{"formula": "Ca2In3Si", "sg": "Pmm2, no. 25", "xc": "ML-r2SCAN", "reflectance at 550 nm [%]": 56.1}
{"formula": "AsC2GaHf4", "sg": "P-6m2, no. 187", "xc": "ML-r2SCAN", "reflectance at 550 nm [%]": 44.9}